These calculated values have been blurred a little, so none is exact.

Within the approximate r²SCAN (Ansatz, on a learned potential's structure, coarse mesh) approximation, the per-defect segregation energy for a (11-24) GB in Ru with C inserted in interstice 2 takes the value -0.9 eV.
The approximate DFT-HSE06 result for the complex binding energy (positive means attraction) for Fermi energy at the valence band edge of Mo on W's site next to N on Se's site in 2H-WSe2 (P63/mmc) is about 0.07 eV.
Property: ΔG_seg (bulk → GB); system: Hg-doped Pd at 450 K; approximate DFT-r2SCAN value: about 0.0 eV.
The approximate DFT-r2SCAN result for the ε(3+/+) − E_v of the As_N–Gaᵢ center in hexagonal GaN is 1.70 eV.
The approximate DFT-r2SCAN functional places the impurity-vacancy binding energy (positive for attraction) for migration of the Zr_Ag–v_Ag pair in Ag (Fm-3m, No. 225, fcc) at 0.0 eV.
For the S_O–v_Hf center in monoclinic HfO₂ (remark: S_O–v_Hf(0) can rearrange into a lower defect; S_O–v_Hf can rearrange into a lower defect), the ε(0/2−) − E_v expected from approximate PBE0 is about 3.81 eV.
In the case of Sb_Ge at the a-Ti₀.₅₀(Si,Ge)0.50/Si₀.₅Ge₀.₅ interface (layer 2, site 3, neighbors: 4 Si, sample 15), the bulk-to-site segregation energy from approximate r²SCAN (VASP, relaxed, spin orbit: False) is about -0.87 eV.
